Hf$_{12}$Sc$_{5}$InO$_{33}$ [P$\bar{4}$m2, tetragonal]
functional: ML-r2SCAN meta-GGA
static dielectric constant: 48.1

K3PS3 [R3m]
functional: ML-r²SCAN and r²SCAN+rVV10
static dielectric constant: 6.6

SrIn$_{2}$Os$_{2}$O$_{9}$ [P2$_{1}$, monoclinic]
functional: ML-r²SCAN and HSE06
static dielectric constant: 21.1

KBaRuH6 [I-4m2]
functional: ML-r2SCAN meta-GGA
static dielectric constant: 9.0

Sr$_{4}$AgScO$_{6}$ [Cmcm, orthorhombic]
functional: ML-r2SCAN meta-GGA
static dielectric constant: 16.6

CaY$_{2}$Si$_{2}$O$_{7}$F$_{2}$ [P$\bar{1}$, triclinic]
functional: ML-r2SCAN meta-GGA
static dielectric constant: 10.4

Cu$_{2}$Ga$_{2}$SnS$_{6}$ [Cc, monoclinic]
functional: ML-r2SCAN meta-GGA
static dielectric constant: 11.2

NH$_{4}$BiP$_{4}$O$_{12}$ [C2/c, monoclinic]
functional: ML-r²SCAN and HSE06
static dielectric constant: 9.0

MnSiN2 [Pna21]
functional: ML-r2SCAN meta-GGA
static dielectric constant: 10.4

GeRh2O4 [C2/c]
functional: ML-r²SCAN+U and HSE06
static dielectric constant: 12.7

Co4B2S6O25 [P-1]
functional: ML-r²SCAN+U and HSE06
static dielectric constant: 6.06

NiP$_{3}$O$_{9}$ [Pccn, orthorhombic]
functional: ML-PBEsol+U
static dielectric constant: 7.0

AgPtCl$_{6}$ [P$\bar{1}$, triclinic]
functional: ML-r²SCAN and HSE06
static dielectric constant: 7.0

LaBiS3 [P21/c]
functional: ML-r²SCANh
static dielectric constant: 29.4

Mn$_{2}$V$_{3}$O$_{8}$ [P4$_{3}$32, cubic]
functional: ML-r²SCAN+U and HSE06
static dielectric constant: 16.8

Hf(SO4)2·2H2O [P21/c]
functional: ML-r²SCAN and r²SCAN+rVV10
static dielectric constant: 7.0

KGaO2 [P-1]
functional: ML-r2SCAN meta-GGA
static dielectric constant: 8.2

Rb$_{4}$PuHf$_{3}$F$_{20}$ [P2$_{1}$, monoclinic]
functional: ML-PBE0
static dielectric constant: 7.5

CoAuCl$_{6}$ [P$\bar{1}$, triclinic]
functional: ML-r²SCAN+U+rVV10 and HSE06
static dielectric constant: 6.11

CaAg2O2 [I41/amd]
functional: ML-r2SCAN meta-GGA
static dielectric constant: 20.6

CsNa$_{2}$AsO$_{4}$ [I$\bar{4}$2m, tetragonal]
functional: ML-r2SCAN meta-GGA
static dielectric constant: 6.7

V$_{5}$AsO$_{15}$ [P4/n, tetragonal]
functional: ML-r²SCAN+rVV10
static dielectric constant: 48.3

ordered K$_{1.2}$Rb$_{0.8}$CuF$_{4}$ [C2/m, monoclinic]
functional: ML-r²SCAN+U and HSE06
static dielectric constant: 7.4

C$_{7}$H$_{6}$ClN$_{5}$ [P2$_{1}$/c, monoclinic]
functional: ML-r²SCAN and r²SCAN+rVV10
static dielectric constant: 4.12